Tl₂Cd₂(SeO₄)₃ (P2₁2₁2₁, No. 19) was studied in ML-r2SCAN, where its hole mass (along c) equals 11 m_e.

Within ML-r²SCAN + SOC, potassium bismuth tungsten oxide (KBiW₂O₈) (I-4, No. 82) is found to have a r2SCAN gap with the coupling of 3.1 eV.